Estimates from a network trained on simulations for possibly hypothetical materials

Formula & Theory & Remark & Static dielectric constant ε0 \\
\hline
amorphous 51.4ZrO2-18.2P2O5-16.9Ga2O3-13.5CaO (mol%) & ML-r²SCAN & a learned potential made the glass & 12 \\